ML estimates for real and hypothetical materials (not calculations):

Sm₂Be₂GeO₇ [Fddd]
functional: ML-r²SCAN
mean electron effective mass: 0.53 electron masses

Be₇GeN₆ [P1̄]
functional: ML-r²SCAN
mean electron effective mass: 0.53 electron masses

Bi₁₂MnO₂₀ [C2]
functional: ML-r²SCAN
mean electron effective mass: 9.6 electron masses

Ca6ReO8F9 [Cmce]
functional: ML-r2SCAN+rVV10
mean electron effective mass: 13.6 electron masses